ML estimates for materials that may not exist (not simulated directly).

Calculations on Pb5Po2Ti3O15 [Cm] with ML-HSE06 yield a predicted band gap of 2.82 eV.

With ML-r2SCAN+rVV10, we obtain for cubic HfN(100) on top of hexagonal MoSe₂(0001) (remark: this method failed a lab check) a work of separation of 1.13 J/m².

Calculations on a-As₁₁Sb₈Se₁₇S₆₄ with ML-r2SCAN with HSE06's shift (remark: a learned potential made the glass; this method failed a lab check) yield a predicted Tauc gap of 1.84 eV.

Calculations on a neutral Sr vacancy in SrInGe [P4/nmm] (Sr-rich) with ML-r2SCAN yield a defect formation energy of 2.22 eV.

With ML-r2SCAN, we obtain for Ca2CuAl3 [Fmmm] a plasma frequency of 4.58 eV.

With ML-r2SCAN, we obtain for Gd₂CoSi₂ [C2/m] a plasma frequency of 1.95 eV.

Calculations on tellurium vacancy migration in BiSb₃Te₆ [R3̄m] (ion charge: -2, path: the easiest) with ML-HSE06 on a learned potential's paths yield a migration barrier of 1.00 eV.

With ML-r2SCAN with hybrid band edges, we obtain for the 4H-SiC–amorphous Tm₀.₆La₀.₄O₁.₅ interface (remark: a learned potential made the glass; this method failed a lab check; 4f levels left out) an electron barrier of 0.06 eV.